crystal, symmetry, method, static dielectric constant
monoclinic BaRaSbO4, P2_1/m, ML-r2SCAN+U and PBEsol+U, 19.1
Fr2MnF4, I4/mmm, ML-r2SCAN+U and HSE06, 8.6
monoclinic yttrium chromium fluoride (YCrF5), C2/c, ML-r2SCAN and HSE06, 6.49
SrMnSnB2O7, R-3, ML-PBEsol+U, 11.1
orthorhombic MnS (manganese monosulfide), Ibam, ML-r²SCAN, 8.5
Ba2YAlSe5, Cmc21, ML-r2SCAN and r2SCAN+rVV10, 11.8
rhombohedral NaCoO2 (sodium cobalt oxide), R-3m, ML-r2SCAN+U and HSE06, 7.6
monoclinic BaAcScHfO6, P2_1, ML-r²SCAN, 33.6
CuY2GeS6, C2/c, ML-r2SCAN+U and HSE06, 13.7
monoclinic Y2MgIn2Hg2S9, C2/c, ML-r2SCAN and r2SCAN+rVV10, 16.5
hexagonal potassium yttrium actinium telluride (K2YAcTe4), P6_3mc, ML-r2SCAN and r2SCAN+rVV10, 11.6
monoclinic TlLaSiS4, P2_1, ML-r2SCAN and r2SCAN+rVV10, 14.4
cubic AgYC4N4, P-43m, ML-r²SCAN, 4.96
Nb4P2S21, C2, ML-r2SCAN and r2SCAN+rVV10, 6.6
monoclinic BaMo2TeO9, -, ML-r²SCAN, 19.4
trigonal cesium rubidium rhenium oxide (CsRb2Re3O12), P3, ML-r²SCAN, 5.39
Li12Zn2CdCl6O7, Cmmm, ML-r2SCANh, 11.3
Cu3FeO3, Pca21, ML-r²SCAN, 12.7
monoclinic Pb(SeO3)2, P2_1/c, ML-r²SCAN, 11.5
tetragonal LiBa2YH4O2, I4/mmm, ML-HSE06, 17.6
cubic CsNiF3 (cesium nickel trifluoride), Pm-3m, ML-r2SCAN+U and HSE06, 6.11
monoclinic BiB15S16, Cm, ML-r2SCAN+D4, 8.3
cubic gadolinium indium oxide (GdIn3O6), Ia-3, ML-r2SCANh, 11.9
monoclinic lithium calcium lead chloride (Li2CaPbCl6), C2, ML-r²SCAN, 12.5
monoclinic cadmium chromium oxide (CdCr2O7), P2_1, ML-r²SCAN, 6.48
monoclinic DyGeO3I, C2/m, ML-HSE06, 11.1
K3AsSe3, C2/m, ML-r2SCAN and r2SCAN+rVV10, 7.1
LaTiSiO4N, Cc, ML-r2SCANh, 28.5
monoclinic calcium manganese selenide (Ca5MnSe6), C2/m, ML-r2SCAN+rVV10 and HSE06, 14.3
Sn3Ge4As2O16, C222, ML-HSE06, 17.3
cubic barium zirconium oxide (Ba6ZrO8), Fm-3m, ML-PBE0, 26.3
triclinic Mg7ZnGa4Ag4Te16, P-1, ML-r2SCAN and r2SCAN+rVV10, 9.5